Estimated by a model fitted to DFT

[estimated r2SCAN+rVV10] cesium(110) (Im-3m) deposited on FeAl3Si2(110) (Pbcn): work of separation = 0.92 J/m²
[estimated r2SCAN+rVV10] film of barium(110) on Sr-terminated strontium zirconate (101) (orthorhombic perovskite structure) (remark: this method failed a lab check: a work of adhesion's change between two substrates): work of separation = 0.8 J/m²
[estimated r2SCAN+rVV10] calcium sulfate (010) (Cmcm) deposited on strontium hydride bromide (001) (P4/nmm): work of separation = 0.22 J/m²
[estimated r2SCAN+rVV10] gold(100) (Fm-3m) deposited on CaMg2Bi2(0001) (P-3m1) (remark: this method failed a lab check: work of separation): work of separation = 1.63 J/m²
[estimated r2SCAN+rVV10] Nb5Te4(100) (I4/m) deposited on Zr3AlN(001) (Cmcm): work of separation = 0.98 J/m²
[estimated r2SCAN+rVV10] LiPb(11-20) (R-3m) deposited on BaAgSb(0001) (P63/mmc) (remark: this method failed a lab check: work of separation): work of separation = 0.46 J/m²
[estimated r2SCAN+rVV10] tantalum(110) (Im-3m) deposited on strontium pyrotantalate (010) (Cmcm) (remark: this method failed a lab check: work of separation): work of separation = 1.45 J/m²
[estimated r2SCAN+rVV10] molybdenum diphosphide (111) (Cmc21) deposited on holmium monosulfide (100) (Fm-3m): work of separation = 1.62 J/m²
[estimated r2SCAN+rVV10] germanium(111) (Fd-3m) deposited on CaMg2Sb2(10-11) (P-3m1): work of separation = 0.95 J/m²
[estimated r2SCAN+rVV10] Fm-3m InTe(100) on Pa-3 MgTe2(100) (remark: this method failed a lab check: work of separation): work of separation = 0.36 J/m²
[estimated r2SCAN+rVV10] Cmcm SrSn(010) on Pm-3m YbIn(111): work of separation = 1.24 J/m²
[estimated r2SCAN+rVV10] ytterbium(111) (Fm-3m) deposited on calcium stannate (10-14) (R-3) (remark: this method failed a lab check: work of separation): work of separation = 2.3 J/m²
[estimated r2SCAN+rVV10] dinickel silicide (001) (Pnma) deposited on rubidium hexachlorotellurate (110) (Fm-3m) (remark: this method failed a lab check: work of separation): work of separation = 0.59 J/m²
[estimated r2SCAN+rVV10] Pm-3m VRh3(111) on Fm-3m SrF2(111) (remark: this method failed a lab check: work of separation): work of separation = 0.72 J/m²
[estimated r2SCAN+rVV10] Fd-3m LaPt2(110) on Pnma LaAsTe(001) (remark: this method failed a lab check: work of separation): work of separation = 1.96 J/m²
[estimated r2SCAN+rVV10] B13C2(0001) (R-3m) deposited on MgPSe3(0001) (R-3) (remark: this method failed a lab check: work of separation): work of separation = 1.69 J/m²